Learned estimates of DFT results for materials that may not exist (not first-principles results).

We ran ML-DFT-r2SCAN on a neutral Na vacancy (V$_{\mathrm{Na}}$) in Th$_2$NaN$_3$ (No. 194) (Na-rich conditions) and found that its formation energy is 2.0 eV.
We ran ML-DFT-r2SCAN on a neutral Pd vacancy (V$_{\mathrm{Pd}}$) in CrPd (No. 187) (Pd-rich conditions) and found that its formation energy is 1.7 eV.
We ran ML-DFT-r2SCAN on a neutral O vacancy (Vac$_{\mathrm{O}}$) in V$_6$In$_4$BaLiO$_{16}$ (No. 160) (O-rich conditions) and found that its formation energy is 4.4 eV.
When a neutral In vacancy in Nd4TiIn2Te4 (Cmcm) (In-rich) is calculated with ML-r2SCAN+rVV10, the formation energy is 1.4 eV.
We ran ML-DFT-PBEsol on a neutral Mg vacancy (V$_{\mathrm{Mg}}$) in ZnMg$_5$Ta (No. 123) (Mg-rich conditions) and found that its formation energy is 1.0 eV.
We ran ML-r2SCAN+rVV10 on a neutral Bi vacancy in CdAlBiTe (Pmn21) (Bi-rich) and found that its formation energy is 2.5 eV.
When a neutral Zn vacancy (V$_{\mathrm{Zn}}$) in ZnMgSe$_2$ (No. 160) (Zn-rich conditions) is calculated with ML-r2SCAN+rVV10, the formation energy is 4.2 eV.
We ran ML-r2SCAN+rVV10 on a neutral S vacancy (V$_{\mathrm{S}}$) in NiTaRb$_2$S$_4$ (No. 70) (S-rich conditions) and found that its formation energy is 3.6 eV.
We ran ML-r2SCAN+rVV10 on a neutral P vacancy (V$_{\mathrm{P}}$) in Rb$_5$P$_2$Bi$_5$ (No. 12) (P-rich conditions) and found that its formation energy is 0.9 eV.
When a neutral Se vacancy (V$_{\mathrm{Se}}$) in AgCa$_4$LiAs$_2$Se$_2$ (No. 59) (Se-rich conditions) is calculated with ML-DFT-HSE06, the formation energy is 4.8 eV.
When a neutral Nd vacancy (V$_{\mathrm{Nd}}$) in Nd$_3$Ge$_6$N$_{11}$ (No. 100) (Nd-rich conditions) is calculated with ML-DFT-r2SCAN, the formation energy is 9.3 eV.
When a neutral Rh vacancy in Fe2Ni9Rh (P4/mmm) (Rh-rich) is calculated with ML-DFT-r2SCAN, the formation energy is 1.4 eV.
We ran ML-DFT-r2SCAN on a neutral Si vacancy (V$_{\mathrm{Si}}$) in Si$_2$PrSn (No. 225) (Si-rich conditions) and found that its formation energy is -0.5 eV.
When a neutral Y vacancy (V$_{\mathrm{Y}}$) in GaYO$_3$ (No. 62) (Y-rich conditions) is calculated with ML-DFT-r2SCAN, the formation energy is 14.1 eV.
When a neutral Sr vacancy (V$_{\mathrm{Sr}}$) in In$_5$PtSr (No. 123) (Sr-rich conditions) is calculated with ML-DFT-r2SCAN, the formation energy is 2.3 eV.
When a neutral In vacancy in In2Ti4C3 (R-3m) (In-rich) is calculated with ML-DFT-r2SCAN, the formation energy is 1.3 eV.
When a neutral Zn vacancy (V$_{\mathrm{Zn}}$) in Zn$_4$Al$_2$Th (No. 136) (Zn-rich conditions) is calculated with ML-DFT-r2SCAN, the formation energy is 0.8 eV.
We ran ML-DFT-r2SCAN on a neutral O vacancy in BaCd3Zr4O12 (Pm) (O-rich) and found that its formation energy is 4.9 eV.
When a neutral Pt vacancy (V$_{\mathrm{Pt}}$) in Ti$_5$B$_4$P$_4$Pt$_2$ (No. 47) (Pt-rich conditions) is calculated with ML-DFT-r2SCAN, the formation energy is 0.9 eV.
We ran ML-DFT-r2SCAN on a neutral Ir vacancy in LuFeIrSi2 (I-4m2) (Ir-rich) and found that its formation energy is 2.6 eV.
We ran ML-DFT-r2SCAN on a neutral Pd vacancy (V$_{\mathrm{Pd}}$) in Ag$_{10}$Pd$_2$Ca (No. 69) (Pd-rich conditions) and found that its formation energy is 1.1 eV.
We ran ML-DFT-r2SCAN on a neutral Sr vacancy in Sr5La5In6Pd20Pt3 (Pm) (Sr-rich) and found that its formation energy is 3.0 eV.
We ran ML-DFT-r2SCAN on a neutral Zn vacancy in Zn7NiGe7PdC8 (P21/c) (Zn-rich) and found that its formation energy is 1.1 eV.
When a neutral Ge vacancy (V$_{\mathrm{Ge}}$) in Ti$_3$GeN$_2$ (No. 194) (Ge-rich conditions) is calculated with ML-DFT-r2SCAN, the formation energy is 1.4 eV.
We ran ML-DFT-r2SCAN on a neutral Pt vacancy in Y2Pt8Sb (Amm2) (Pt-rich) and found that its formation energy is 0.5 eV.
We ran ML-DFT-r2SCAN on a neutral Mg vacancy (V$_{\mathrm{Mg}}$) in CuMgAs (No. 129) (Mg-rich conditions) and found that its formation energy is 0.6 eV.
We ran ML-DFT-r2SCAN on a neutral O vacancy (V$_{\mathrm{O}}$) in GdRaO$_2$ (No. 166) (O-rich conditions) and found that its formation energy is 6.8 eV.
When a neutral Si vacancy in YbY6Ga2SiPd3 (Cmmm) (Si-rich) is calculated with ML-DFT-PBEsol, the formation energy is 2.5 eV.
We ran ML-DFT-r2SCAN on a neutral O vacancy (V$_{\mathrm{O}}$) in WSnNb$_2$O$_9$ (No. 2) (O-rich conditions) and found that its formation energy is 4.8 eV.
When a neutral N vacancy (V$_{\mathrm{N}}$) in Ga$_2$MgGeN$_4$ (No. 121) (N-rich conditions) is calculated with ML-DFT-r2SCAN, the formation energy is 3.8 eV.
We ran ML-DFT-r2SCAN on a neutral N vacancy (V$_{\mathrm{N}}$) in Ta$_{16}$Sc$_3$N$_5$ (No. 107) (N-rich conditions) and found that its formation energy is 3.8 eV.
When a neutral Ba vacancy (V$_{\mathrm{Ba}}$) in MgBaAsF (No. 129) (Ba-rich conditions) is calculated with ML-DFT-r2SCAN, the formation energy is 6.4 eV.